Sc-Mn-Al compound ScMn2Al10 (Cmcm, No. 63); ML-DFT (r2SCAN); optical absorption per unit volume of a small spherical particle in water between 700 and 1350 nm 3.52 μm²/μm³
Ba2Ti4Zn3Bi (P-4m2); ML-DFT (r2SCAN); optical absorption per unit volume of a small spherical particle in water between 700 and 1350 nm 5.25 μm²/μm³
PtVS4 (platinum vanadium sulfide) (C2/m, No. 12); ML-r²SCAN+rVV10; optical absorption per unit volume of a small spherical particle in water between 700 and 1350 nm 3.90 μm²/μm³
Ba3Ge5 (barium germanide) (P-62c, No. 190); ML-DFT (r2SCAN); optical absorption per unit volume of a small spherical particle in water between 700 and 1350 nm 5.73 μm²/μm³
YRh3GeSi (P-6m2, No. 187); ML-DFT (r2SCAN); optical absorption per unit volume of a small spherical particle in water between 700 and 1350 nm 3.97 μm²/μm³
Y4Sc5AgIr2Rh2 (Pmm2, No. 25); ML-DFT (r2SCAN); optical absorption per unit volume of a small spherical particle in water between 700 and 1350 nm 5.94 μm²/μm³
Hf-Zr-Ni-Bi compound Hf3Zr3NiBi2 (P-62m, No. 189); ML-DFT (r2SCAN); optical absorption per unit volume of a small spherical particle in water between 700 and 1350 nm 4.70 μm²/μm³
Pd-Ag compound Pd2Ag (P6_3/mmc, No. 194); ML-DFT (r2SCAN); optical absorption per unit volume of a small spherical particle in water between 700 and 1350 nm 4.77 μm²/μm³
Dy3AsSe2 (Immm, No. 71); ML-r²SCAN+rVV10; optical absorption per unit volume of a small spherical particle in water between 700 and 1350 nm 22.0 μm²/μm³
TiGeZn2 (F-43m); ML-DFT (r2SCAN); optical absorption per unit volume of a small spherical particle in water between 700 and 1350 nm 4.81 μm²/μm³
Ca-Rh-Pd-Bi compound CaRhPdBi2 (P2_1/m, No. 11); ML-r²SCAN+rVV10; optical absorption per unit volume of a small spherical particle in water between 700 and 1350 nm 6.24 μm²/μm³
Zn21Si2P3Ru6 (Pm, No. 6); ML-DFT (r2SCAN); optical absorption per unit volume of a small spherical particle in water between 700 and 1350 nm 4.13 μm²/μm³
La-Mg-Co-Ir compound La15Mg2Co4Ir6 (Cmcm, No. 63); ML-DFT (r2SCAN); optical absorption per unit volume of a small spherical particle in water between 700 and 1350 nm 5.01 μm²/μm³
Cu-Ni-Ir-Pt compound Cu9Ni3Ir3Pt (P4/mmm, No. 123); ML-DFT (r2SCAN); optical absorption per unit volume of a small spherical particle in water between 700 and 1350 nm 3.47 μm²/μm³
Mg5Cu6Ge (magnesium copper germanide) (Immm, No. 71); ML-DFT (r2SCAN); optical absorption per unit volume of a small spherical particle in water between 700 and 1350 nm 3.38 μm²/μm³
Fe-Nb-Ti compound Fe3NbTi8 (Immm, No. 71); ML-DFT (r2SCAN); optical absorption per unit volume of a small spherical particle in water between 700 and 1350 nm 3.75 μm²/μm³
Y-Ni-Al compound Y2Ni3Al5 (P2/m, No. 10); ML-DFT (r2SCAN); optical absorption per unit volume of a small spherical particle in water between 700 and 1350 nm 5.76 μm²/μm³
Mg-Au-Mn compound MgAu3Mn2 (P4/mmm, No. 123); ML-DFT (r2SCAN); optical absorption per unit volume of a small spherical particle in water between 700 and 1350 nm 3.40 μm²/μm³
Ni4Sb (P-421c); ML-DFT (r2SCAN); optical absorption per unit volume of a small spherical particle in water between 700 and 1350 nm 5.04 μm²/μm³
InHfTe3 (indium hafnium telluride) (C2/m, No. 12); ML-r²SCAN+rVV10; optical absorption per unit volume of a small spherical particle in water between 700 and 1350 nm 2.96 μm²/μm³
Y3Se3S (I4132); ML-DFT (r2SCAN); optical absorption per unit volume of a small spherical particle in water between 700 and 1350 nm 18.2 μm²/μm³
Ba-Sc-Al compound Ba3ScAl8 (R3m, No. 160); ML-DFT (r2SCAN); optical absorption per unit volume of a small spherical particle in water between 700 and 1350 nm 5.00 μm²/μm³
Yb-Au-Zn compound YbAuZn (P-62m, No. 189); ML-DFT (r2SCAN); optical absorption per unit volume of a small spherical particle in water between 700 and 1350 nm 3.97 μm²/μm³
Ca-Ga-Al compound CaGa2Al10 (Cmcm, No. 63); ML-DFT (r2SCAN); optical absorption per unit volume of a small spherical particle in water between 700 and 1350 nm 1.36 μm²/μm³
Sr-Mg-Ga compound SrMg3Ga2 (P6/mmm, No. 191); ML-DFT (r2SCAN); optical absorption per unit volume of a small spherical particle in water between 700 and 1350 nm 4.25 μm²/μm³
Nd-Fe-Au compound NdFe4Au8 (I4/mmm, No. 139); ML-DFT (r2SCAN); optical absorption per unit volume of a small spherical particle in water between 700 and 1350 nm 4.58 μm²/μm³
Sc-Nb compound Sc5Nb6 (Cmmm, No. 65); ML-DFT (r2SCAN); optical absorption per unit volume of a small spherical particle in water between 700 and 1350 nm 4.42 μm²/μm³
Ba-Mg-Rh compound BaMg8Rh4 (I4/mmm, No. 139); ML-DFT (r2SCAN); optical absorption per unit volume of a small spherical particle in water between 700 and 1350 nm 6.39 μm²/μm³
Ca-Mg-Zn compound Ca8Mg2Zn (C2/m, No. 12); ML-DFT (r2SCAN); optical absorption per unit volume of a small spherical particle in water between 700 and 1350 nm 5.62 μm²/μm³
Ni3Ga2As (nickel gallium arsenide) (P-6m2, No. 187); ML-DFT (r2SCAN); optical absorption per unit volume of a small spherical particle in water between 700 and 1350 nm 5.87 μm²/μm³
Ca-Cu-Tm compound Ca2Cu5Tm (I4/mmm, No. 139); ML-DFT (r2SCAN); optical absorption per unit volume of a small spherical particle in water between 700 and 1350 nm 5.45 μm²/μm³
Rh4Ca3Ge (rhodium calcium germanide) (Pmmm, No. 47); ML-DFT (r2SCAN); optical absorption per unit volume of a small spherical particle in water between 700 and 1350 nm 6.37 μm²/μm³